{"compound": "AgV2S4", "space_group": "Fd-3m", "method": "ML-r2SCAN", "reflectivity at the dip [%]": 25.2}
{"compound": "Mg3Sn3Sb2I12", "space_group": "P3m1", "method": "ML-r2SCAN shifted to the HSE06 gap with spin–orbit coupling", "real part of the complex refractive index at 589 nm": 3.18}
{"compound": "trigonal RuTiY", "space_group": "P-3m1, trigonal", "method": "ML-r2SCAN", "C33 [GPa]": 114}
{"compound": "Al6RhZn", "space_group": "P4/mmm", "method": "ML-r2SCAN", "luminous transmittance T_lum for a 10 nm thin film [%]": 12.8}